# Neural-network predictions for real and hypothetical materials (not simulated directly)

| Compound | Theory | Remark | Zero-frequency dielectric constant |
|---|---|---|---|
| 61.5In₂O₃·29.1SnO₂·9.4Al₂O₃ glass | ML-DFT-r2SCAN | a learned potential made the glass | 15.3 |
| (In₂O₃)₀.₃₂(Ga₂O₃)₀.₂₄₂(SnO₂)₀.₄₃₈ glass | ML-DFT-r2SCAN | a learned potential made the glass | 14.5 |